# Machine-learning estimates for possibly hypothetical materials

Mg4Mn3SnB2O14 (P4mm)
functional: ML-r²SCAN+U and HSE06
high-frequency dielectric constant: 4.03

MgNi2Mn3O8 (#44)
functional: ML-HSE06
high-frequency dielectric constant: 4.98

Bi8Te10SeO (#10)
functional: ML-r2SCAN
high-frequency dielectric constant ε_∞ (r2SCAN): 20.9

Ca4ScO(BO3)3 (#8)
functional: ML-HSE06
high-frequency dielectric constant: 2.90

Ca4GeO5 (#79)
functional: ML-r²SCAN and r²SCAN+rVV10
high-frequency dielectric constant: 4.12

Zn2TiO4 (#148)
functional: ML-HSE06
high-frequency dielectric constant: 3.33

SrInAlSe4 (#125)
functional: ML-r²SCAN and r²SCAN+rVV10
high-frequency dielectric constant: 5.61

Sc2MoO6 (#150)
functional: ML-r2SCAN
high-frequency dielectric constant ε_∞ (r2SCAN): 5.38